# Output of a DFT surrogate for possibly hypothetical materials

When Br on Se's site in Ag3PaSe4 (P2/c) is calculated with an ML model of the study of a defect (r²SCAN, against HSE06's band edges) (remark: further charges may be stable), the ΔH_f of the defect at E_F = E_VBM + E_g/2 in its most favorable growth limit is 0.63 eV.
When Al on Mg's site in Mg5CdO6 (C2/m) (in the growth that favours it most) is calculated with ML-r²SCAN with HSE06 band edges (remark: further charges may be stable), the formation energy (E_F = E_g/2) is 0.45 eV.
We ran ML-r²SCAN with HSE06 band edges on K(Ba) in Al10 B12 Ba8 O41 (#2) (at the defect's most favorable μ limit) (remark: further charges may be stable) and found that its formation energy (E_F = E_g/2) is -0.18 eV.
We ran an ML model of the study of a defect (r²SCAN, against HSE06's band edges) on H(i) in Dy1 O1 Si3 (#166) (remark: further charges may be stable) and found that its ΔH_f of the defect at E_F = E_VBM + E_g/2 in its most favorable growth limit is 1.48 eV.
When Ni(i) in ZnTiO3 (zinc metatitanate) (#148) is calculated with an ML model of the study of a defect (r²SCAN, against HSE06's band edges) (remark: further charges may be stable), the ΔH_f of the defect at E_F = E_VBM + E_g/2 in its most favorable growth limit is 0.35 eV.
We ran ML-r²SCAN with HSE06 band edges on Pm(Ba) in BaTi2O5 (BT2) (#62) (at the defect's most favorable μ limit) (remark: further charges may be stable) and found that its formation energy (E_F = E_g/2) is -1.25 eV.
We ran an ML model of the study of a defect (r²SCAN+rVV10, against HSE06's band edges, with one trapped carrier's self-interaction removed) on Sb on Te's site in ZnBeTe2 (I-42d) (remark: further charges may be stable) and found that its ΔH_f of the defect at E_F = E_VBM + E_g/2 in its most favorable growth limit is 0.25 eV.
When O vacancy in Pb2NbO2(SeO3)2Cl (P21) (in the growth that favours it most) is calculated with ML-r²SCAN with HSE06 band edges (remark: further charges may be stable), the formation energy (E_F = E_g/2) is 1.07 eV.